At the ML-r2SCAN+rVV10 level, the YOF(0001) (rhombohedral oxyfluoride type)/CuPd(110) interface (remark: this method failed a lab check) shows a work of interfacial separation per unit area of 0.56 J/m².
At the ML-r2SCAN+rVV10 level, the PbWO4(101) (scheelite type)/Al(001) interface (remark: this method failed a lab check) shows a work of interfacial separation per unit area of 0.55 J/m².
According to ML-r2SCAN+rVV10, Ir(001) on NbB(010) (CrB structure) (remark: this method failed a lab check) has a work of interfacial separation per unit area of 5.84 J/m².
At the ML-r2SCAN+rVV10 level, the VC(110) (rock salt type)/Al(111) interface (remark: this method failed a lab check) shows a work of interfacial separation per unit area of 3.78 J/m².
According to ML-r2SCAN+rVV10, the Ni2B(112) (CuAl2 type)/Nb(110) interface (remark: this method failed a lab check) has a work of interfacial separation per unit area of 4.71 J/m².
At the ML-r2SCAN+rVV10 level, the BeO(11−20) (wurtzite type)/Fe(110) interface (remark: this method failed a lab check) shows a work of interfacial separation per unit area of 1.10 J/m².
According to ML-r2SCAN+rVV10, the B-terminated ZrB2(0001) (aluminium diboride type)/TiAl(101) interface (remark: this method failed a lab check) has a work of interfacial separation per unit area of 5.51 J/m².
At the ML-r2SCAN+rVV10 level, the Sr2TiO4(001) (K2NiF4 type)/RuAl(110) interface (remark: this method failed a lab check) shows a work of interfacial separation per unit area of 1.09 J/m².
According to ML-r2SCAN+rVV10, the CaMoO4(001) (scheelite type)/Ru(0001) interface (remark: this method failed a lab check) has a work of interfacial separation per unit area of 1.10 J/m².
According to ML-r2SCAN+rVV10, Cu(001) on ZrSi(210) (FeB structure) (remark: this method failed a lab check) has a work of interfacial separation per unit area of 2.99 J/m².
At the ML-r2SCAN+rVV10 level, the LaScO3(100) (orthorhombic perovskite type)/CuPd(110) interface (remark: this method failed a lab check) shows a work of interfacial separation per unit area of 1.42 J/m².
According to ML-r2SCAN+rVV10, Mo(110) on Nb2C(0001) (anti-CdI2 structure) (remark: this method failed a lab check) has a work of interfacial separation per unit area of 5.48 J/m².
According to ML-r2SCAN+rVV10, the Sb2O3(100) (valentinite type)/Ca(001) interface (remark: this method failed a lab check) has a work of interfacial separation per unit area of 0.93 J/m².
At the ML-r2SCAN+rVV10 level, the NiGe(011) (MnP type)/Rh(001) interface (remark: this method failed a lab check) shows a work of interfacial separation per unit area of 3.76 J/m².
According to ML-r2SCAN+rVV10, the Al2O3(11−20) (corundum structure)/NiAl(110) interface (remark: this method failed a lab check) has a work of interfacial separation per unit area of 1.27 J/m².
At the ML-r2SCAN+rVV10 level, the CaO(001) (rock salt type)/Sr(111) interface (remark: this method failed a lab check) shows a work of interfacial separation per unit area of 0.43 J/m².
According to ML-r2SCAN+rVV10, the MoSi2(110) (molybdenum disilicide type)/TiN(001) interface (remark: this method failed a lab check) has a work of interfacial separation per unit area of 2.06 J/m².
At the ML-r2SCAN+rVV10 level, the TiO2(101) (rutile structure)/Os(0001) interface (remark: this method failed a lab check) shows a work of interfacial separation per unit area of 1.67 J/m².
According to ML-r2SCAN+rVV10, the AlN(11−20) (wurtzite type)/Ag(111) interface (remark: this method failed a lab check) has a work of interfacial separation per unit area of 1.19 J/m².
At the ML-r2SCAN+rVV10 level, the BeAl2O4(100) (olivine type)/Sn(100) interface (remark: this method failed a lab check) shows a work of interfacial separation per unit area of 0.93 J/m².
According to ML-r2SCAN+rVV10, Fe(110) on MgTiO3(10−14) (ilmenite structure) (remark: this method failed a lab check) has a work of interfacial separation per unit area of 1.49 J/m².
At the ML-r2SCAN+rVV10 level, the TiC(110) (rock salt type)/Ag(001) interface (remark: this method failed a lab check) shows a work of interfacial separation per unit area of 2.37 J/m².
At the ML-r2SCAN+rVV10 level, the Al2O3(11−20) (corundum structure)/Tl(0001) interface (remark: this method failed a lab check) shows a work of interfacial separation per unit area of 0.48 J/m².
According to ML-r2SCAN+rVV10, NiAl(110) on Nb2O5(100) (B-type pentoxide structure) (remark: this method failed a lab check) has a work of interfacial separation per unit area of 1.00 J/m².
At the ML-r2SCAN+rVV10 level, the RuO2(110) (rutile type)/Zr(0001) interface (remark: this method failed a lab check) shows a work of interfacial separation per unit area of 5.79 J/m².
At the ML-r2SCAN+rVV10 level, the Ca-terminated CaTiO3(010) (orthorhombic perovskite type)/Ni(111) interface (remark: this method failed a lab check) shows a work of interfacial separation per unit area of 1.24 J/m².
According to ML-r2SCAN+rVV10, the ReB2(10−10) (rhenium diboride type)/Mo(110) interface (remark: this method failed a lab check) has a work of interfacial separation per unit area of 5.57 J/m².
At the ML-r2SCAN+rVV10 level, the Ni2B(112) (CuAl2 type)/Fe(110) interface (remark: this method failed a lab check) shows a work of interfacial separation per unit area of 4.55 J/m².
At the ML-r2SCAN+rVV10 level, the V-terminated V2AlC(0001) (211 MAX type)/Sr(001) interface (remark: this method failed a lab check) shows a work of interfacial separation per unit area of 1.85 J/m².
At the ML-r2SCAN+rVV10 level, the LiAlO2(100) (γ-LiAlO2 type)/W(110) interface (remark: this method failed a lab check) shows a work of interfacial separation per unit area of 0.98 J/m².
According to ML-r2SCAN+rVV10, Ru(0001) on LaInO3(001) (orthorhombic perovskite structure) (remark: this method failed a lab check) has a work of interfacial separation per unit area of 2.11 J/m².
According to ML-r2SCAN+rVV10, the MoN(10−10) (δ-MoN type)/Pb(001) interface (remark: this method failed a lab check) has a work of interfacial separation per unit area of 0.92 J/m².